Rough figures, taken from calculations and perturbed at random.

The entry for C on Ga's site next to Mn on Ga's site in wurtzite GaN (P63mc) records the approximate HSE06 binding energy of the complex (neutral pair from neutral constituents, positive = bound) as 2.44 eV.
Within approximate HSE06, the binding energy of the complex (neutral pair from neutral constituents, positive = bound) for C on the Al site complexed with Ti on the Al site in α-Al<sub>2</sub>O<sub>3</sub> (R-3c) (remark: C_Al–Ti_Al(0) has rearranged away from the named sites) comes to 1.3 eV.
If approximate HSE06 is used for N on O's site next to interstitial Cu in monoclinic HfO2 (P21/c), the resulting binding energy of the complex (neutral pair from neutral constituents, positive = bound) is 4.4 eV.
Using approximate HSE06, we find that the binding energy of the complex (neutral pair from neutral constituents, positive = bound) for Bi on Si's site next to interstitial H in diamond cubic Si (Fd-3m) is 1.5 eV.
The approximate HSE06 data give the binding energy of the complex (neutral pair from neutral constituents, positive = bound) for a H interstitial complexed with a N interstitial in 4H-SiC (remark: N_i can rearrange into a lower defect) as about 3.7 eV.
Within approximate HSE06, the binding energy of the complex (neutral pair from neutral constituents, positive = bound) for Hf on the Si site complexed with Mg on the Si site in beta-Si<sub>3</sub>N<sub>4</sub> comes to about 0.5 eV.
The binding energy of the complex (neutral pair from neutral constituents, positive = bound) for S on the As site complexed with a Ga monovacancy in zinc blende GaAs (remark: v_Ga can rearrange into a lower defect), according to approximate HSE06, is about 2.26 eV.
Going by approximate HSE06, the binding energy of the complex (neutral pair from neutral constituents, positive = bound) for O on the P site complexed with a P-on-In antisite in zinc blende InP (F-43m) should be about 1.5 eV.
